# Estimates from a network trained on simulations for materials that may not exist

CGe (space group F-43m) / ML-DD-r2SCANH with spin-orbit coupling / excess of the least direct gap over the band gap by DD-r2SCANH 1.46 eV